Machine-learned estimates follow: all values approximate what the named method would give, and none is a calculation or measurement. Some random noise has been added.

The estimated r2SCAN+rVV10 data give the work of adhesion (energy per area to part the interface into relaxed surfaces, leaving the impurity where the energy is lower) for the Cd(0001)-on-lithium niobate-type LiNbO3(11-20) interface carrying an amount of S equivalent to 1 ML (remark: this method failed a lab check: a work of adhesion's change between two substrates) as 0.3 J/m².
Question: For a substitutional Zn atom at the Ge(111) face beneath a layer of Bi (arsenic type) (remark: an idealized interface), what is the bulk-to-interface transfer energy (dopant energy at the best interface site minus that in the semiconductor) in estimated r2SCAN? Answer: -0.3 eV.
The estimated HSE06 defect binding energy (pair and separate parts all uncharged, positive means bound) for the nearest-neighbour pair of Zr substituting for Si and F at an interstitial site in Si is about 1.48 eV.
The relaxed adhesion energy (work per area to split the interface, minimized over which surface keeps the impurity) for an interface holding Cr at a coverage of 1 ML between Y(0001) and MoB(112) (α-MoB structure) (remark: this method has passed no lab check, and failed one on pairs that react), according to estimated r2SCAN+rVV10, is about 3.7 J/m².
The binding energy (neutral pair relative to its separate neutral parts, positive if bound) that estimated HSE06 assigns to one H atom in place of a host O atom and substitutional Te on the O site side by side in SnO (P4/nmm) is 0.5 eV.
The table lists the estimated r2SCAN relaxed interfacial work of separation for the Rh(001)-on-scheelite-type BaWO4(001) interface carrying N impurities at 3.2e14 cm⁻² (remark: not checked against measurements) as 0.4 J/m2.
